Surrogate-model predictions

rubidium tetrafluoroaluminate (001) (P4/mbm)/copper zinc germanium sulfide (001) (I-42m) / surrogate r2SCAN+rVV10 / ideal work of separation: 0.23 J m⁻²